formula	functional	density [g/cm³]
a-(SiO2)0.77(MgO)0.23	an ML model of a learned potential	2.32
a-Si28As29Se43 (at.%)	an ML model of a learned potential	3.48
amorphous Al49As29Ta22 oxide	an ML model of a learned potential	4.28
a-Ti22Ge34Te18Se26 (at.%)	an ML model of a learned potential	4.64
a-Ge5Si19Sb3Se73 (at.%)	an ML model of a learned potential	3.52
a-As37Sb25Se38 (at.%)	an ML model of a learned potential	4.94
a-(Al2O3)0.311(SiO2)0.444(Ta2O5)0.17(TiO2)0.074	an ML model of a learned potential	3.78
a-Mg0.43Si0.32Sr0.15Ti0.1O0.85N0.38	an ML model of a learned potential	3.27
a-Si0.94Sc0.06O1.36N0.41	an ML model of a learned potential	2.51
a-Si6As27Se67 (at.%)	an ML model of a learned potential	4.01
amorphous Si86Ti14 oxide	an ML model of a learned potential	2.27
a-Ga6Sb19S75 (at.%)	an ML model of a learned potential	3.24
a-Ge18Si17Sb16Te28Se21 (at.%)	an ML model of a learned potential	4.63
a-As75Te21Se4 (at.%)	an ML model of a learned potential	4.94
a-(SiO2)0.82(MgO)0.18	an ML model of a learned potential	2.28
Si0.73Sc0.17Al0.06Mg0.04O1.632N0.142 glass	an ML model of a learned potential	2.54
a-Ga47Si32As21 (at.%)	an ML model of a learned potential	4.38
a-(SiO2)0.787(MgO)0.149(Al2O3)0.064	an ML model of a learned potential	2.32
a-Si0.82La0.18O1.44N0.32	an ML model of a learned potential	3.22
amorphous Ga49La31Ti20 oxynitride with 34% N	an ML model of a learned potential	5.12
a-Sc0.5Si0.42Al0.08O1.31N0.27	an ML model of a learned potential	3.20
a-As27Sb14Te11S48 (at.%)	an ML model of a learned potential	3.86
amorphous Si87Ti13 oxide	an ML model of a learned potential	2.26
a-Si28As17Sb19Te31Se5 (at.%)	an ML model of a learned potential	4.76
a-(TiO2)0.66(SiO2)0.34	an ML model of a learned potential	3.37
a-As15Te14Se71 (at.%)	an ML model of a learned potential	4.45
amorphous As38Ga6Si6Se38Te12	an ML model of a learned potential	4.39
amorphous Y44As30Ta26 oxide	an ML model of a learned potential	5.48
amorphous Se86Al7Ti7 oxide	an ML model of a learned potential	3.67
a-Al0.57Si0.35Sc0.04Ti0.04O1.03N0.44	an ML model of a learned potential	2.90
amorphous S18Ga10Te72	an ML model of a learned potential	5.27
a-Al0.72Si0.15La0.13O1.25N0.22	an ML model of a learned potential	3.50